Estimates for ideal, clean interfaces

According to ML-estimated r2SCAN+rVV10, the cubic MgPd(111)/rhombohedral RbTmS$_{2}$(10-14) interface (remark: this method failed a lab check: work of separation) has an interface separation energy of 1.1 J/m2.
At the ML-estimated r2SCAN+rVV10 level, the tetragonal ZrH$_{2}$(101)/cubic Nb$_{3}$Ge(110) interface shows an interface separation energy of 2.8 J/m2.
At the ML-estimated r2SCAN+rVV10 level, the t-HfO$_{2}$(001)/rhombohedral NaTmS$_{2}$(10-14) interface shows an interface separation energy of 0.75 J/m2.
At the ML-estimated r2SCAN+rVV10 level, the polar orthorhombic ZrO$_{2}$(100)/cubic SnTe(100) interface shows an interface separation energy of 0.41 J/m2.
According to ML-estimated r2SCAN+rVV10, the A15 Cr$_{3}$Si(110)/CsCl-type TbMg(110) interface has an interface separation energy of 3.2 J/m2.
At the ML-estimated r2SCAN+rVV10 level, Fm-3m Li2O(111) on Fm-3m MgSe(100) shows an interface separation energy of 0.47 J/m2.
At the ML-estimated r2SCAN+rVV10 level, the trigonal HfS$_{2}$(0001)/tetragonal MgF$_{2}$(100) interface shows an interface separation energy of 0.22 J/m2.
According to ML-estimated r2SCAN+rVV10, the hexagonal C(0001)/hexagonal SrCuAs(0001) interface (remark: this method failed a lab check: work of separation) has an interface separation energy of 0.59 J/m2.
According to ML-estimated r2SCAN+rVV10, the hexagonal BaAg$_{5}$(0001)/hexagonal MoSe$_{2}$(0001) interface (remark: this method failed a lab check: work of separation) has an interface separation energy of 0.83 J/m2.
According to ML-estimated r2SCAN+rVV10, R-3m RbTbSe2(10-14) on P-3m1 SrMg2Bi2(0001) has an interface separation energy of 0.67 J/m2.
At the ML-estimated r2SCAN+rVV10 level, the hexagonal Ru(10-11)/cubic TiPtGe(110) interface (remark: this method failed a lab check: work of separation) shows an interface separation energy of 4.72 J/m2.
At the ML-estimated r2SCAN+rVV10 level, Fm-3m Pt(110) on Pn-3m Ag2O(110) (remark: this method failed a lab check: work of separation) shows an interface separation energy of 2.67 J/m2.
According to ML-estimated r2SCAN+rVV10, the tetragonal Sn(101)/tetragonal GeO$_{2}$(100) interface (remark: this method failed a lab check: work of separation) has an interface separation energy of 0.47 J/m2.
According to ML-estimated r2SCAN+rVV10, the β-Co(100)/tetragonal XeIF$_{7}$(001) interface (remark: this method failed a lab check: work of separation) has an interface separation energy of 0.36 J/m2.
According to ML-estimated r2SCAN+rVV10, Pm-3m Ti3AlC(100) on Imm2 Cu2SnTe3(010) has an interface separation energy of 2.17 J/m2.
According to ML-estimated r2SCAN+rVV10, Cmcm YGe(111) on F-43m GaP(110) (remark: this method failed a lab check: work of separation) has an interface separation energy of 1.39 J/m2.
At the ML-estimated r2SCAN+rVV10 level, the orthorhombic PtSi(100)/rhombohedral HgIn(01-12) interface shows an interface separation energy of 1.87 J/m2.
At the ML-estimated r2SCAN+rVV10 level, Pnma SrRuO3(010) on Pm-3m HoTl(110) shows an interface separation energy of 4.42 J/m2.
At the ML-estimated r2SCAN+rVV10 level, F-43m BAs(111)B on Fm-3m Na2O(111) shows an interface separation energy of 1.59 J/m2.
At the ML-estimated r2SCAN+rVV10 level, the β-DyH$_{2}$(111)/orthorhombic CuSbS$_{2}$(001) interface (remark: this method failed a lab check: work of separation) shows an interface separation energy of 1.75 J/m2.
According to ML-estimated r2SCAN+rVV10, the hexagonal V$_{2}$AlC(0001)/anosovite-type Ta$_{3}$N$_{5}$(001) interface (remark: this method failed a lab check: work of separation) has an interface separation energy of 4.12 J/m2.
According to ML-estimated r2SCAN+rVV10, the tetragonal Ta$_{4}$N$_{5}$(100)/cubic TmAu(100) interface has an interface separation energy of 3.29 J/m2.
At the ML-estimated r2SCAN+rVV10 level, the orthorhombic CaTi$_{2}$O$_{4}$(021)/cubic TbHg(110) interface shows an interface separation energy of 2.73 J/m2.
According to ML-estimated r2SCAN+rVV10, R-3 CaSnO3(10-14) on Pnma YScO3(001) has an interface separation energy of 2.46 J/m2.